Surrogate-model predictions for real and hypothetical materials

ML-r2SCAN+rVV10 with HSE06 band edges run on Nb(110) on a LaOBr(001) (matlockite type) substrate finished: n-type Schottky barrier = 1.1 eV
ML-r2SCAN+rVV10 with HSE06 band edges run on Ni(001) on Li2CO3(001) (zabuyelite structure) finished: n-type Schottky barrier = 3.7 eV
ML-r2SCAN+rVV10 with HSE06 band edges run on W(110) on YVO4(100) (zircon structure) finished: n-type Schottky barrier = 0.4 eV
ML-r2SCAN+rVV10 with HSE06 band edges run on Nb(110) on a CaMoO4(001) (scheelite type) substrate finished: n-type Schottky barrier = 0.6 eV
ML-r2SCAN+rVV10 with HSE06 band edges run on Rh(111) on a LiF(001) (rock salt type) substrate finished: n-type Schottky barrier = 6.5 eV
ML-r2SCAN+rVV10 with HSE06 band edges run on Zr(0001) on SiC(10−10) (4H structure) finished: n-type Schottky barrier = 1.5 eV
ML-r2SCAN+rVV10 with HSE06 band edges run on Cd(0001) on a ZrO2(001) (baddeleyite structure) substrate finished: n-type Schottky barrier = 0.9 eV
ML-r2SCAN+rVV10 with HSE06 band edges run on K(110) on a Hf-terminated SrHfO3(010) (orthorhombic perovskite type) substrate finished: n-type Schottky barrier = 0.8 eV